Output of a DFT surrogate for known or invented materials (not first-principles results):

non-crystalline Mg/B-doped Al2O3 (14 cation % Mg and 9 cation % B) by ML-r2SCAN meta-GGA (remark: a learned potential made the glass) → ε(0) 8
orthorhombic Ba20Si11 (space group No. 38), (110) surface by ML-r2SCAN meta-GGA → E_vac − EF 2.2 eV
orthorhombic Zr4RhCu (space group No. 25) by ML-r2SCAN meta-GGA → resistivity ρ at 300 K 81 uOhm cm
monoclinic VP2O7 (space group No. 15) by ML-r2SCAN+U → formation enthalpy -2.5 eV atom⁻¹
non-crystalline Hf-Zr-Al-O (cation ratio Hf:Zr:Al = 60:34:6) by ML-r2SCAN with HSE06's shift (remark: a learned potential made the glass; this method failed a lab check) → estimated Tauc bandgap Eg 5.3 eV
interface of InGaAs (68.75% In) with In0.5625Al0.1875Ga0.25As0.8125Sb0.1875, (001) orientation, at the in-plane lattice constant of In0.125Al0.875Sb by ML-HSE06 with spin–orbit coupling (remark: this method failed a lab check) → barrier height for holes going from In0.6875Ga0.3125As to In0.5625Al0.1875Ga0.25As0.8125Sb0.1875 0.0 eV
monoclinic BaLaON (space group No. 12), (80-1) surface, from the bulk band edges by ML-r2SCAN meta-GGA → IP 2.2 eV
tetragonal Y3Ni2Ga (space group No. 123) by ML-r2SCAN meta-GGA → estimated VBM–CBM gap 0.0 eV